| crystal | functional | remark | formation energy E$_f$ [eV/atom] |
|---|---|---|---|
| amorphous B86Hf6Al8 | ML-r²SCAN | a learned potential made the glass | -0.07 |
| non-crystalline Sb$_{12}$Se$_{32}$Zn$_{56}$ | ML-r2SCAN+rVV10 | a learned potential made the glass | -0.39 |
| non-crystalline B$_{0.45}$Si$_{0.34}$N$_{0.21}$ (ρ = 2.272 g/cm³) | ML-r2SCAN+rVV10 | a learned potential made the glass | -0.13 |
| amorphous Ge31Si69 | ML-r2SCAN+rVV10 | a learned potential made the glass | 0.20 |
| non-crystalline Ga$_{0.45}$Zn$_{0.36}$Sn$_{0.13}$Zr$_{0.06}$O$_{1.415}$ | ML-r2SCAN+rVV10 | a learned potential made the glass | -1.95 |
| non-crystalline As$_{65}$Sb$_{35}$ | ML-r2SCAN+rVV10 | a learned potential made the glass | 0.08 |
| amorphous Nb40Si31Ti24Mo5 | ML-r²SCAN | a learned potential made the glass | -0.37 |
| a-Cu$_{77}$Ni$_6$Zr$_{17}$ | ML-r²SCAN | a learned potential made the glass | -0.04 |
| amorphous B44Sr29Si27 oxide | ML-r2SCAN+rVV10 | a learned potential made the glass | -2.93 |
| non-crystalline TiHfYSiO$_x$N$_y$ (Ti:Hf:Y:Si = 30:28:25:17, O:N = 51:49) | ML-r2SCAN+rVV10 | a learned potential made the glass | -2.57 |
| non-crystalline SiAlO$_x$N$_y$ (Si:Al = 69:31, O:N = 16:84) | ML-r2SCAN+rVV10 | a learned potential made the glass | -1.43 |
| non-crystalline As$_{26}$In$_{16}$Se$_{58}$ | ML-r2SCAN+rVV10 | a learned potential made the glass | -0.25 |
| amorphous Zn41Sn22Mg21In16 oxide | ML-r2SCAN+rVV10 | a learned potential made the glass | -1.90 |
| a-B$_{28}$Fe$_{68}$Si$_4$ | ML-r²SCAN | a learned potential made the glass | -0.03 |
| non-crystalline InBNaO$_x$N$_y$ (In:B:Na = 55:38:7, O:N = 76:24) | ML-r2SCAN+rVV10 | a learned potential made the glass | -1.73 |
| amorphous Fe45Co40B15 | ML-r²SCAN | a learned potential made the glass | 0.03 |
| amorphous Ge44Sn29Ga27 oxide | ML-r2SCAN+rVV10 | a learned potential made the glass | -1.76 |
| non-crystalline GaCaO$_x$N$_y$ (Ga:Ca = 96:4, O:N = 62:38) | ML-r2SCAN+rVV10 | a learned potential made the glass | -1.45 |
| non-crystalline Na$_{0.55}$In$_{0.42}$B$_{0.03}$O$_{0.95}$ | ML-r2SCAN+rVV10 | a learned potential made the glass | -1.81 |
| amorphous Si89Cu11 oxynitride with 30% N | ML-r2SCAN+rVV10 | a learned potential made the glass | -2.19 |
| a-Hf$_{44}$Ni$_{44}$P$_{12}$ | ML-r²SCAN | a learned potential made the glass | -0.55 |
| amorphous Ge26Sb63Te11 | ML-r2SCAN+rVV10 | a learned potential made the glass | 0.14 |
| amorphous Ni65Pb35 oxide | ML-r2SCAN+rVV10 | a learned potential made the glass | -1.32 |
| non-crystalline Ta$_{0.37}$Hf$_{0.34}$Si$_{0.18}$Y$_{0.11}$O$_{2.13}$ | ML-r2SCAN+rVV10 | a learned potential made the glass | -3.32 |
| non-crystalline C$_{48}$Mo$_{11}$W$_{41}$ | ML-r²SCAN | a learned potential made the glass | 0.24 |
| amorphous Sn68Ga17P15 oxide | ML-r2SCAN+rVV10 | a learned potential made the glass | -1.87 |
| non-crystalline Mg$_{0.72}$W$_{0.17}$Al$_{0.11}$O$_{1.395}$ | ML-r2SCAN+rVV10 | a learned potential made the glass | -2.79 |
| non-crystalline W$_{0.9}$H$_{0.1}$ (ρ = 2.319 g/cm³) | ML-r2SCAN+rVV10 | a learned potential made the glass | 0.54 |
| amorphous Nb39Sc23Y23Zr15 oxide | ML-r2SCAN+rVV10 | a learned potential made the glass | -3.42 |
| non-crystalline Si$_{0.77}$P$_{0.15}$Ba$_{0.08}$O$_{1.995}$ | ML-r2SCAN+rVV10 | a learned potential made the glass | -2.90 |
| amorphous Fe88Nb6Ta6 | ML-r²SCAN | a learned potential made the glass | 0.14 |
| a-Al$_{27}$Nb$_{41}$W$_{32}$ | ML-r²SCAN | a learned potential made the glass | 0.08 |